Estimates, from a fitted model

# ML-estimated band gap [electronvolts]; ML-estimated bulk modulus [GPa]
K₃Al₃Ge₇Se₂₀ 2.40, 23.9
Rb₂BeO₂ 4.24, 41.5
Sr₀.₉₄Ba₀.₀₆O 5.45, 90
RbLu₀.₉La₀.₁S₂ 3.91, 48.1
Mg₄SeI₆ 4.23, 20.8
Ba₂FeSbO₆ 2.13, 159
Cs₂RbAl₃Se₆ 3.46, 16.0
LiScTe₂ 1.16, 35.9